Estimates, from a fitted model

# ML-estimated band-gap energy [eV]; ML-estimated atomic volume Ω [Å³ per atom]
Sb0.95Bi0.05CoO4 is 1.91 10.57
RuO1.94Se0.06 is 0.62 10.43
Y0.4Pd1.6O3 is 0.43 11.41
Hg0.4Sr0.6Ge2O5 is 3.88 13.40
GaAs0.09P0.91 is 2.15 20.5
Rb<sub>4</sub>GeAs<sub>4</sub>Se<sub>12</sub> is 1.62 30.4
AgAlP2Te6 is 1.15 28.7
Zr0.05Sn0.96In0.01Ga0.01Te is 0.29 31.6
Ag<sub>2</sub>SbO<sub>3</sub> is 2.02 14.19
Na0.86Sr2.14CdSb2 is 0.84 31.3
copper gallium potassium selenide CuGa<sub>0.93</sub>K<sub>0.07</sub>Se<sub>2</sub> is 1.71 22.0
Cd0.91Mg0.09Te is 1.69 33.3
ZnNd<sub>2</sub>SiBr<sub>2</sub>O<sub>5</sub> is 5.29 16.96
Cs<sub>2</sub>SnBr<sub>0.9</sub>Cl<sub>5.1</sub> is 4.15 31.6
Sr<sub>2</sub>B<sub>2</sub>Br<sub>0.25</sub>O<sub>4.75</sub> is 6.09 13.52
copper strontium oxide Cu<sub>0.24</sub>Sr<sub>0.76</sub>O is 1.59 15.15
iron scandium oxide Fe<sub>1.92</sub>Sc<sub>0.08</sub>O<sub>3</sub> is 2.15 10.18
Ge<sub>0.18</sub>Te<sub>0.2</sub>Pb<sub>0.82</sub>Se<sub>0.8</sub> is 0.32 28.9
Sn<sub>2</sub>Sr<sub>7</sub>S<sub>4</sub>O<sub>7</sub> is 3.17 19.09
barium calcium tantalum oxide Ba<sub>1.598</sub>Ca<sub>0.282</sub>Ta<sub>15</sub>O<sub>32</sub> is 0.32 12.53
MoS<sub>1.58</sub>Se<sub>0.42</sub> (P6<sub>3</sub>/mmc) is 1.81 18.14
H<sub>5</sub>As<sub>3</sub>TeO<sub>9</sub> is 3.52 12.31
strontium magnesium sulfide SrMgS<sub>2</sub> is 4.20 22.6
WTe0.6Se1.4 (P-6m2) is 1.42 21.9